Compound  Symmetry  Method  Remark  Result
P-3m1 PtSe2(0001) on Pca21 HfO2(100), fit 2  -  ML-r²SCAN+rVV10 with HSE06 band edges  this method failed a lab check  electron barrier 2.55 eV
Na2CaC3O8  P21, No. 4  ML-hybrid DFT (HSE06)  without LO-TO splitting  top optical phonon 1637 cm⁻¹